Estimated by a model fitted to DFT

## HfO2 [Pca21], La on Hf's site next to interstitial Hf
ML-HSE06 results
binding energy (positive if they attract) (between neutral defects): 4.57 eV

## anatase TiO2, Ba_Ti-Si_O pair
surrogate HSE06 results
neutral binding energy: 4.03 eV

## alpha-quartz SiO2, Na_i-O_i complex
ML-predicted HSE06 results
binding energy when E_F lies at mid-gap: 1.99 eV

## bulk 2H-WS2, Cu on W's site next to interstitial F
estimated HSE06 results
stabilization energy of the pair in Cu_W(0) + F_i(-1) + h⁺ → Cu_W–F_i(0): 0.42 eV

## 4H-SiC [P63mc], Li at an interstitial site as a nearest neighbour of the S-on-C substitution
ML-HSE06 results
charge-conserving binding energy for S_C(0) + Li_i(+1) → S_C–Li_i(+1): 1.13 eV

## wurtzite AlN [P63mc], Mn_Al-V_Al pair
ML-estimated HSE06 results
fixed-charge binding energy for Mn_Al(+1) + v_Al(+1) → Mn_Al–v_Al(+2): 0.38 eV

## Si2N2O [Cmc21], Na_Si-O_N complex
ML-HSE06 results
binding energy of the complex formed via Na_Si(-2) + O_N(+1) → Na_Si–O_N(-1): 3.36 eV

## wurtzite GaN [P63mc], N on Ga's site next to interstitial Na
ML-estimated HSE06 results
binding energy evaluated at mid-gap: 0.68 eV

## quartz-type GeO2, Nb on Ge's site next to Sc on Ge's site
ML-HSE06 results
binding energy of the -1 complex: 0.29 eV

## β-Si3N4 [P63/m], single Sr atom replacing Si adjacent to the C_Si substitutional defect
surrogate HSE06 results
binding energy of the neutral pair: 1.98 eV

## HfZrO4 [Pc], As substituting for Zr directly beside Sc at a site normally held by Hf, an ordered alloy
surrogate HSE06 results
Fermi-level-dependent binding energy at the conduction band's bottom: -0.2 eV

## molybdenite (MoS2) [P63/mmc], one Y atom in place of a host Mo atom as a nearest neighbour of C at a site normally held by S
surrogate HSE06 results
binding energy (positive if they attract) (C_S(0) + Y_Mo(-1) → C_S–Y_Mo(-1)): 0.64 eV

## diamond, nearest-neighbour configuration of P on the C sublattice and substitutional Pd on the C site
surrogate HSE06 results
fixed-charge binding energy for P_C(+1) + Pd_C(-1) → P_C–Pd_C(0): 1.31 eV

## alpha-Ge, Te on Ge's site next to Te on Ge's site
ML-HSE06 results
E_B (neutral): -0.13 eV

## wurtzite ZnO [P63mc], Sc_Zn-V_Zn complex
ML-estimated HSE06 results
binding energy (positive if they attract) (between neutral defects): 2.54 eV

## tetragonal SrTiO3 [I4/mcm], W_Ti-H_i pair
estimated HSE06 results
binding energy (positive if they attract) (between neutral defects): -0.01 eV

## silicon, Fe atom at an interstitial site next to a H atom at an interstitial site
estimated HSE06 results
binding energy (positive if they attract) (Fermi level at the valence band's top): -0.02 eV

## zinc-blende CdTe, As on the Te sublattice directly beside Mn at a site normally held by Cd
surrogate HSE06 results
neutral-state association energy: 0.64 eV

## alpha-Al2O3, nearest-neighbour pair of a single Sn atom replacing Al and the Cl_O substitutional defect
ML-predicted HSE06 results
equilibrium binding energy at the conduction band's bottom: 1.06 eV

## 2H-WSe2, interstitial Se paired with Zn on the W sublattice at nearest-neighbour distance
estimated HSE06 results
energy lowering upon pairing, Zn_W(-2) + Se_i(0) → Zn_W–Se_i(-2): 0.16 eV

## wurtzite BeO, C_O-Li_Be pair
ML-estimated HSE06 results
complex binding energy with E_F at the conduction band's bottom: -1.43 eV

## c-In2O3, Sn on the In sublattice in the first coordination shell of the C interstitial
ML-estimated HSE06 results
binding energy (positive if they attract) (between neutral defects): 0.21 eV

## h-BN [P63/mmc], Cu_B-O_i complex
ML-HSE06 results
charge-neutral pair binding energy: 1.66 eV

## monoclinic ZrO2 [P21/c], C_O substitutional defect next to In occupying one Zr site
estimated HSE06 results
equilibrium binding energy at mid-gap: 1.56 eV

## zinc-blende InP, substitutional gallium on the phosphorus sublattice paired with an extra, interstitial copper atom
estimated HSE06 results
complex binding energy, Ga_P(-2) + Cu_i(+1) → Ga_P–Cu_i(-1): 0.93 eV

## zinc-blende GaAs, one Li atom in place of a host Ga atom and La occupying one Ga site side by side
surrogate HSE06 results
energy released by the reaction La_Ga(0) + Li_Ga(-2) → La_Ga–Li_Ga(-2): 0.12 eV

## β-Ga2O3, Mg on Ga's site next to W on Ga's site
ML-predicted HSE06 results
Fermi-level-dependent binding energy at mid-gap: 0.97 eV

## InGaZnO4 [P2/m], Si on Zn's site next to Ti on Zn's site, an ordered alloy
ML-HSE06 results
fixed-charge binding energy for Si_Zn(+2) + Ti_Zn(+2) + 2 e⁻ → Si_Zn–Ti_Zn(+2): -0.85 eV

## cuprite Cu2O, first-neighbour pair formed by one Ni atom in an interstitial position and the C interstitial
ML-estimated HSE06 results
charge-conserving binding energy for C_i(-2) + Ni_i(0) → C_i–Ni_i(-2): 1.04 eV